Calculated results with some random noise added

With approximate HSE06, we obtain for the complex formed by hafnium-site tantalum and a vacant hafnium site (TaHf–VHf) in monoclinic ordered Hf<sub>0.5</sub>Zr<sub>0.5</sub>O<sub>2</sub> in Pc, monoclinic (ordered alloy structure) (remark: Ta_Hf–v_Hf(-5) may not be converged; v_Hf can rearrange into a lower defect) a binding energy E<sub>b</sub> (Ta<sub>Hf</sub> (q = -1) + Va<sub>Hf</sub> (q = -4) ⇌ (Ta<sub>Hf</sub>-Va<sub>Hf</sub>) (q = -5), positive means attraction) of -0.38 eV.
Calculations on B on Al's site next to interstitial H in wurtzite AlN in P63mc with approximate HSE06 yield a binding energy E<sub>b</sub> (neutral pair from neutral constituents, positive means attraction) of 1.19 eV.
Calculations on the complex formed by silicon-site magnesium and a vacant silicon site (MgSi–VSi) in 4H-silicon carbide with approximate HSE06 (remark: Mg_Si–v_Si(0) can rearrange into a lower defect; Mg_Si–v_Si can rearrange into a lower defect; v_Si can rearrange into a lower defect) yield a binding energy E<sub>b</sub> (Mg<sub>Si</sub> (q = 0) + Va<sub>Si</sub> (q = 0) ⇌ (Mg<sub>Si</sub>-Va<sub>Si</sub>) (q = 0), positive means attraction) of 1 eV.
With approximate HSE06, we obtain for the complex formed by magnesium-site aluminum and magnesium-site sodium (AlMg–NaMg) in B1 magnesia a binding energy E<sub>b</sub> (Al<sub>Mg</sub> (q = +1) + Na<sub>Mg</sub> (q = -1) ⇌ (Al<sub>Mg</sub>-Na<sub>Mg</sub>) (q = 0), positive means attraction) of 0.51 eV.
Calculations on As on B's site next to Be on B's site in cubic BAs in F-43m with approximate HSE06 yield a binding energy E<sub>b</sub> (As<sub>B</sub> (q = +2) + Be<sub>B</sub> (q = -1) ⇌ (As<sub>B</sub>-Be<sub>B</sub>) (q = +1), positive means attraction) of 0.98 eV.
With approximate HSE06, we obtain for N on B's site next to Si on B's site in h-BN in P63/mmc (remark: the host may rearrange around N_B–Si_B(0)) a binding energy E<sub>b</sub> (N<sub>B</sub> (q = 0) + Si<sub>B</sub> (q = 0) ⇌ (N<sub>B</sub>-Si<sub>B</sub>) (q = 0), positive means attraction) of 0.85 eV.
With approximate HSE06, we obtain for the complex formed by oxygen-site fluorine and the fluorine interstitial (F<sub>O</sub>–F<sub>i</sub>) in monoclinic IGZO (InGaZnO<sub>4</sub>) in P2/m, monoclinic (ordered alloy structure) (remark: F_i can rearrange into a lower defect) a binding energy E<sub>b</sub> (F<sub>O</sub> (q = +1) + F<sub>i</sub> (q = -1) ⇌ (F<sub>O</sub>-F<sub>i</sub>) (q = 0), positive means attraction) of 0.82 eV.
With approximate HSE06, we obtain for an oxygen–titanium divacancy (VO–VTi) in anatase titania (remark: the host may rearrange around v_O–v_Ti(0); the host may rearrange around v_Ti(0)) a binding energy E<sub>b</sub> (neutral pair from neutral constituents, positive means attraction) of 4.67 eV.
Calculations on the complex formed by oxygen-site nitrogen and hafnium-site tin (NO–SnHf) in m-hafnium dioxide with approximate HSE06 (remark: some electrons of N_O–Sn_Hf(-3) may be the host's own) yield a binding energy E<sub>b</sub> (N<sub>O</sub> (q = -1) + Sn<sub>Hf</sub> (q = -2) ⇌ (N<sub>O</sub>-Sn<sub>Hf</sub>) (q = -3), positive means attraction) of 0.1 eV.
Calculations on C on Si's site next to S on O's site in alpha-quartz SiO2 in P3221 with approximate HSE06 (remark: C_Si–S_O can rearrange into a lower defect) yield a binding energy E<sub>b</sub> (C<sub>Si</sub> (q = 0) + S<sub>O</sub> (q = 0) + e⁻ ⇌ (C<sub>Si</sub>-S<sub>O</sub>) (q = -1), positive means attraction) of 1.35 eV.
With approximate HSE06, we obtain for the complex formed by oxygen-site carbon and indium-site silicon (CO–SiIn) in bixbyite indium sesquioxide in Ia-3, cubic (remark: the host may rearrange around C_O–Si_In(+7); C_O–Si_In(+7) may not be converged; C_O(+6) may not be converged) a binding energy E<sub>b</sub> (C<sub>O</sub> (q = +6) + Si<sub>In</sub> (q = +1) ⇌ (C<sub>O</sub>-Si<sub>In</sub>) (q = +7), positive means attraction) of -0.38 eV.
With approximate HSE06, we obtain for the complex formed by tin-site antimony and a vacant oxygen site (SbSn–VO) in tetragonal rutile stannic oxide a binding energy E<sub>b</sub> (neutral pair from neutral constituents, positive means attraction) of 0.15 eV.